Surrogate-model predictions for real and hypothetical materials (not first-principles results)

formula; symmetry; method; result
Sr2VZnO6; I222, #23; ML-r2SCAN; energy advantage of parallel spin alignment over the best alternative arrangement 3 meV per magnetic atom
Na4CuOsO6; C2, #5; ML-r2SCAN; paramagnetic Curie–Weiss temperature 40 K